Neural-network predictions

orthorhombic In8 Pt3 Sr3 (Immm) by ML-DFT-r2SCAN -> volume-normalized absorption cross section of a small nanosphere in water (700–1350 nm) 4.93 μm²/μm³
Sr9Al9Te2O4 (P6/mmm) by ML-DFT-r2SCAN -> interband contribution to ε_2 at 3 eV 8.7